Predictions of a model fitted to DFT for real and hypothetical materials (not first-principles results)

ML-r2SCAN+rVV10, from the Fermi surface predicts that PrHgSn2 (P4/mmm) has a mean plasma energy ħω_p of 6.45 eV.

ML-r2SCAN predicts that Y2RhAl3 (P63/mmc) has a ħω_p of 2.71 eV.

ML-r2SCAN gives CuAu4Al3 (I4/mmm) a ħω_p of 7.37 eV.

ML-r2SCAN predicts that ScPd2Al5 (Immm) has a ħω_p of 4.92 eV.

ML-r2SCAN gives FeGe2 (Fm-3m) a ħω_p of 4.23 eV.

ML-r2SCAN gives Sc4Ag3Zn2 (C2/m) a ħω_p of 3.08 eV.

ML-r2SCAN predicts that Y3IrSi3 (P-31m) has a ħω_p of 2.48 eV.

ML-r2SCAN gives Hf2VRu5B2 (P4/mbm) a ħω_p of 2.84 eV.

ML-r2SCAN gives CaLaZn3Cu2Ru3 (Cmcm) a ħω_p of 3.07 eV.

ML-r2SCAN predicts that ScIr3 (Pm-3m) has a ħω_p of 6.26 eV.

ML-r2SCAN predicts that CaPd6Au5 (Cmmm) has a ħω_p of 4.66 eV.

ML-r2SCAN gives YHf2Ir5S2 (P3m1) a ħω_p of 2.58 eV.

ML-r2SCAN gives Ba8InSn2 (Immm) a ħω_p of 1.40 eV.

ML-r2SCAN gives La2InIr3Al4 (P-4m2) a ħω_p of 3.96 eV.

ML-r2SCAN predicts that YSc2S3 (P-3m1) has a ħω_p of 5.87 eV.

ML-r2SCAN gives Fe5Ge7Pt23 (Pm-3m) a ħω_p of 2.09 eV.